# Estimates from a network trained on simulations for possibly hypothetical materials

With ML-r²SCAN, we obtain for sodium lanthanum sulfide [R-3m] a hole mass of 1.8 m_e. Calculations on PdPt3B2 [C2/m] with ML-r²SCAN yield a bulk modulus of 220 GPa. Calculations on non-crystalline Si10As37Te53 (at.%) with an ML model of a learned potential yield a density of 5.0 g/cm³. Calculations on amorphous Al63Hf19Y18 oxide with ML-r²SCAN+rVV10 (remark: a learned potential made the glass) yield a formation energy of -3.5 eV/atom. With ML-r²SCAN, we obtain for non-crystalline (Ga2O3)0.242(SnO2)0.422(ZrO2)0.174(ZnO)0.161 (remark: a learned potential made the glass) a static dielectric constant of 14. With ML-r²SCAN, we obtain for the Ca2Pt3In(01-12) surface [R-3m] a surface energy of 1.1 J/m². Calculations on the PtTe/PtSe2 monolayer junction with ML-r²SCAN+rVV10 yield a unrelaxed work of separation of 0.4 J/m². Calculations on SrGd11Mg3ZrO24 [P1] with ML-HSE06 yield a predicted band gap of 0.5 eV. With ML-r²SCAN, we obtain for the YSc4Al2(0001) surface [R-3m] a work function of 2.9 eV. Calculations on Ca0.5Pb0.5Sn0.75Ti0.25O3/SrHfO3 on Ca0.5Pb0.5Zr0.5Hf0.5O3(001) with an ML model of a dielectric-dependent hybrid + spin-orbit coupling (remark: this method failed a lab check) yield an electron barrier from the first layer into the second of 1.4 eV. Calculations on the β-AlGaO3/β-Al1.5Ga0.5O3 interface, strained to β-Ga2O3 (−201) with an ML model of a dielectric-dependent hybrid + spin-orbit coupling (remark: this method failed a lab check) yield a hole barrier from the first layer into the second of 0.2 eV. With ML-PBEsol+U, we obtain for YAuF6 [P63/mmc] a static dielectric constant of 5.9. Calculations on the NiCu2TaSe4(101) surface [P-42m] with ML-r²SCAN yield an adsorption energy of Cl by r2SCAN of -0.8 eV. With ML-r²SCAN, we obtain for the V3Pd/BAs (001) interface an interface energy of 0.9 J/m². Calculations on the TaPt2/Ga2AsSb (001) interface with ML-r²SCAN with HSE06 band edges (remark: this method failed a lab check) yield an electron barrier of 0.2 eV. Calculations on monolayer PdSe2 on TaS2 with ML-r²SCAN+rVV10 yield a unrelaxed work of separation of 0.3 J/m².